These calculated values have been blurred a little, so none is exact

| Crystal | Symmetry | Case | Theory | Remark | Result |
|---|---|---|---|---|---|
| orthorhombic HfO2 | Pca2_1 | N-vacancy pair (N(O)–V(O)) | approximate HSE06 | a level of N_O–v_O may be missing | ε(-/3-) − Ev 5.86 eV |
| GaN | - | Ge-vacancy pair (Ge(Ga)–V(Ga)) | approximate HSE06 | - | ε(+/0) − Ev 1.34 eV |